Estimates, from a fitted model

For each compound: ML-estimated bandgap [eV]; ML-estimated volume per atom [Å³]
TmCsTe2 = 2.42, 38.0
Lu3AsO7 = 5.11, 12.53
TbTiTa0.8P0.2O6 = 3.52, 12.14
K2La2Ru3O10 = 0.52, 13.35
TaRb3Se4 = 2.68, 35.9
AgNbS3 = 0.84, 18.57
Cu3NbS3.3Se0.7 = 2.43, 20.6
ZrSe1.98S0.02 = 1.13, 25.1
Ca0.7Fe0.3O = 2.07, 13.09
Ba1.6Sr0.4Ca2Bi2S = 0.63, 34.3
Gd2S3O12 = 6.69, 13.70
Co3NaTe3O10 = 3.13, 13.77
SnAg2CoSe4 (I-42m) = 1.02, 25.3
CaCd0.04Fe0.96Si2O6 = 3.27, 11.29
CdK2Te2 = 2.62, 37.6
Nd2HfO5 = 4.81, 15.07